Estimates, from a fitted model

Each compound, then its ML-estimated static dielectric constant
CeSe2PbO8: 19
Sr<sub>4</sub>B<sub>9</sub>SbO<sub>20</sub>: 8
Ta<sub>4</sub>Mg<sub>3</sub>Sr<sub>2</sub>O<sub>15</sub>: 27
In<sub>4</sub>Al<sub>3</sub>Te<sub>5</sub>H<sub>3</sub>O<sub>27</sub>: 12
InSr<sub>3</sub>B<sub>3</sub>O<sub>9</sub> (R-3): 10
ZnMoPb2O6: 53
SnTaDyO<sub>6</sub>: 20
Ni<sub>2</sub>SrSeO<sub>6</sub>: 9